At the ML-r2SCANh level, Rb2Li2SrNiAs2S2 (Pmma) shows a heat of formation of -1.18 eV atom⁻¹.
At the ML-r2SCAN+rVV10 level, cubic ordered GaSb0.75P0.25 (P-43m, No. 215) shows a heat of formation of -0.20 eV atom⁻¹.